Estimates, from a fitted model

compound | ML-estimated lattice constant c [Angstrom]
In₁.₁₇₆Al₀.₇₈₄Ni₃.₁Se₁.₁₈S₀.₇₂ [R3̄m, #166] is 14.5
FePdO₂ [R3̄m, #166] is 18.8
CuSiAsO [P4/nmm, #129] is 11.0
EuH3Ir3O6 [R3m] is 8.9
CaFeGe [P4/nmm, #129] is 6.7
Ba₃Nb₆O₁₁ [P3̄m1, #164] is 10.4
Rh₃GeYb₂ [P6₃/mmc, #194] is 6.0
LiSn₄Pd [I4/mcm, #140] is 10.1
NdGeTe [R3̄m, #166] is 18.5
CeSnPt₂ [P6₃/mmc, #194] is 9.9
Ti3La2H6O12 [R3c] is 11.4
H5CuI4SeO3Ta3 [R-3] is 14.1
ZrMoFe0.3V0.7 [P63/mmc] is 7.4
Lu10.56PdCd2.44 [P63/mmc] is 8.0
CrAsO₄ [I4₁/a, #88] is 9.9
Cs3Li2GaS4O16 [I-42d] is 11.3